A fitted model's guesses:

With ML-r2SCAN+rVV10 with HSE06 band edges, we obtain for the Ba_i defect in Ba3P2 (space group I-42d) (in the growth that favours it most) (remark: further charges may be stable) an E_form (E_F at midgap) of 1.16 eV.
With an ML model of the study of a defect (r2SCAN+rVV10, against HSE06's band edges), we obtain for the Pd_Ag defect in LiAgCdGeS4 (space group I-4) (remark: further charges may be stable) a formation energy of the defect with the Fermi level at mid-gap, under growth conditions that favour it of 1.19 eV.
Calculations on Cl on O's site in Li2PbTiO4 (space group Pmn21) with an ML model of the study of a defect (r2SCAN, against HSE06's band edges) (remark: further charges may be stable) yield a formation energy of the defect with the Fermi level at mid-gap, under growth conditions that favour it of 1.23 eV.
Calculations on the F_O defect in AlO (space group R3m) (in the growth that favours it most) with ML-r2SCAN+rVV10 with HSE06 band edges (remark: further charges may be stable) yield an E_form (E_F at midgap) of 1.05 eV.
With ML-r2SCAN with HSE06 band edges, we obtain for the N_O defect in BaTeO3 (space group P21/m) (in the growth that favours it most) (remark: further charges may be stable) an E_form (E_F at midgap) of 3.48 eV.
With ML-r2SCAN+rVV10 with HSE06 band edges, we obtain for the Vac_S defect in Rb3YAc2S6 (space group C2/m) (in the growth that favours it most) (remark: further charges may be stable) an E_form (E_F at midgap) of -0.21 eV.
With ML-r2SCAN+rVV10 with HSE06 band edges, we obtain for Zn on Sb's site in RbSb2 (space group C2/m) (in the growth that favours it most) (remark: further charges may be stable) an E_form (E_F at midgap) of 0.85 eV.
Calculations on the H_i defect in W2Se3S (space group P63/mmc) with an ML model of the study of a defect (r2SCAN+rVV10, against HSE06's band edges) (remark: further charges may be stable) yield a formation energy of the defect with the Fermi level at mid-gap, under growth conditions that favour it of 1.69 eV.
Calculations on the Bi_Mn defect in MnO (space group Pbcm) (in the growth that favours it most) with ML-r2SCAN+rVV10 with HSE06 band edges (remark: further charges may be stable) yield an E_form (E_F at midgap) of 1.95 eV.
With ML-r2SCAN with HSE06 band edges, we obtain for the Au_Al defect in InAlP2 (space group P-4m2) (in the growth that favours it most) (remark: further charges may be stable) an E_form (E_F at midgap) of 1.53 eV.
With ML-r2SCAN+rVV10 with HSE06 band edges, we obtain for the Vac_Rb defect in RbCaCl3 (space group Pnma) (in the growth that favours it most) (remark: further charges may be stable) an E_form (E_F at midgap) of -0.28 eV.
Calculations on the Hf_Al defect in AgCd2AlS4 (space group I-42m) (in the growth that favours it most) with ML-r2SCAN with HSE06 band edges (remark: further charges may be stable) yield an E_form (E_F at midgap) of 0.84 eV.
Calculations on the Vac_Si defect in Mg2SiO4 (space group P4122) (in the growth that favours it most) with ML-r2SCAN with HSE06 band edges (remark: further charges may be stable) yield an E_form (E_F at midgap) of 4.75 eV.
With an ML model of the study of a defect (r2SCAN+rVV10, against HSE06's band edges), we obtain for interstitial H in In5SnSb3Te (space group P1) (remark: further charges may be stable) a formation energy of the defect with the Fermi level at mid-gap, under growth conditions that favour it of 1.37 eV.
With ML-r2SCAN with HSE06 band edges, we obtain for interstitial Te in Zr3TiTe6O2 (space group P2) (in the growth that favours it most) (remark: further charges may be stable) an E_form (E_F at midgap) of 1.88 eV.
Calculations on the Vac_Ba defect in BaAuSbTe2Se (space group Cmcm) (in the growth that favours it most) with ML-r2SCAN+rVV10 with HSE06 band edges (remark: further charges may be stable) yield an E_form (E_F at midgap) of 0.72 eV.